# Neural-network predictions (not calculations)

Calculations on rhombohedral Ba2PdPH (R-3) with ML-r2SCAN, quasi-harmonic to first order yield a r²SCAN orientation-averaged coefficient of linear thermal expansion at 300 K of 15.9 ×10⁻⁶ K⁻¹.